Within ML-r2SCAN meta-GGA, orthorhombic Zn-Ir-Pd-Au compound Zn4IrPdAu (#53) is found to have a LSPR quality factor −ε′/ε″ (λ = 633 nm) of 0.54. orthorhombic Ca-Cu-In compound CaCu5In2 (#71) was studied in ML-r2SCAN meta-GGA, where its LSPR quality factor −ε′/ε″ (λ = 633 nm) equals 1.69. orthorhombic Mg-Au-Al compound MgAu6Al (#38) was studied in ML-r2SCAN meta-GGA, where its LSPR quality factor −ε′/ε″ (λ = 633 nm) equals 1.77. Within ML-r2SCAN meta-GGA, orthorhombic Ca-Pd-Ag-In compound Ca2PdAgIn4 (#38) is found to have a LSPR quality factor −ε′/ε″ (λ = 633 nm) of 0.14.